ML estimates for materials that may not exist:

ML-r2SCAN gives Sc<sub>5</sub>GaAg<sub>6</sub>F<sub>24</sub> in P2<sub>1</sub> a formation enthalpy of -3.08 eV atom⁻¹.